Machine-learning estimates, not calculations

1. Rh2P (110) (Fm-3m) on a CuInS2 (103) (I-42d) substrate: ML-estimated r2SCAN+rVV10 (remark: this method failed a lab check: work of separation) work of separation 1.64 J m-2
2. ZrB2 (11-20) (P6/mmm) on a Si3Ge (110) (P-4m2) [diamond structure (100)] substrate: ML-estimated r2SCAN+rVV10 (remark: this method failed a lab check: work of separation) work of separation 3.11 J m-2
3. Ti2N (111) (P42/mnm) on an YGe (010) (Cmcm) substrate: ML-estimated r2SCAN+rVV10 work of separation 2.95 J m-2
4. Rh (100) (Fm-3m) on a NbGa3 (112) (I4/mmm) substrate: ML-estimated r2SCAN+rVV10 work of separation 4.84 J m-2
5. NbSb2 (001) (C2/m) on a ScAl3N4 (010) (Cm) [wurtzite (11-20)] substrate: ML-estimated r2SCAN+rVV10 (remark: this method failed a lab check: work of separation) work of separation 1.62 J m-2
6. SnO (001) (P4/nmm) on an In6S7 (001) (P21/m) substrate: ML-estimated r2SCAN+rVV10 work of separation 0.34 J m-2
7. Pt2Si3 (0001) (P63/mmc) on a ZrN (100) (Fm-3m) substrate: ML-estimated r2SCAN+rVV10 work of separation 2.37 J m-2
8. ScTe (10-10) (P63/mmc) on a PtTe2 (0001) (P-3m1) substrate: ML-estimated r2SCAN+rVV10 work of separation 0.35 J m-2
9. LaPt2 (110) (Fd-3m) on a SrSnO3 (001) (Pnma) substrate: ML-estimated r2SCAN+rVV10 (remark: this method failed a lab check: work of separation) work of separation 2.53 J m-2
10. Au (111) (Fm-3m) on a LuRh2 (100) (Fd-3m) substrate: ML-estimated r2SCAN+rVV10 work of separation 3.25 J m-2
11. R3m NiS(10-11) on Pm-3m CuAu3(111): ML-estimated r2SCAN+rVV10 work of separation 1.66 J m-2
12. La (0001) (P63/mmc) on a ZrS2 (0001) (P-3m1) substrate: ML-estimated r2SCAN+rVV10 (remark: this method failed a lab check: work of separation) work of separation 2.34 J m-2
13. CoSi (111) (P213) on a Pt2Si3 (0001) (P63/mmc) substrate: ML-estimated r2SCAN+rVV10 work of separation 3.45 J m-2
14. Na2PtO2 (011) (Immm) on a CaTiO3 (100) (Pnma) substrate: ML-estimated r2SCAN+rVV10 work of separation 0.98 J m-2
15. GaSb (100) (F-43m) on a BaH2 (001) (Pnma) substrate: ML-estimated r2SCAN+rVV10 work of separation 0.89 J m-2
16. VP (10-10) (P63/mmc) on a WB (112) (I41/amd) substrate: ML-estimated r2SCAN+rVV10 work of separation 2.77 J m-2